crystal; symmetry; system; theory; remark; result
Mg3In2Sb; Cmmm; -; ML-r²SCAN; -; predicted VBM–CBM gap 0.00 eV
Ba2GaNbO6; R3; Ba on the Ga site; ML-r2SCAN with HSE06 band edges; further charges may be stable; ε(-/0) − Ev 1.24 eV
La(001)–ZrN(110) interface; -; -; ML-r2SCAN+rVV10; this method failed a lab check; work of separation W_sep 3.01 J m⁻²
cubic rubidium magnesium chloride; -; -; ML-r2SCAN+rVV10; -; predicted VBM–CBM gap 5.35 eV
Li4RuH5; I4/m; (310) face; ML-GGA-PBEsol; -; electron work function 2.78 eV
HfS2 (2L); -; -; ML-r2SCAN+rVV10; this method failed a lab check; ideal work of separation 0.273 J m⁻²
Ba6PdAg; P-31c; -; ML-r²SCAN; -; intrinsic resistivity at 300 K 91 μΩ·cm
zinc tin nitride (ZnSnN2); I-42d; -; ML-DD-RSH-CAM with spin-orbit coupling; -; predicted VBM–CBM gap 1.26 eV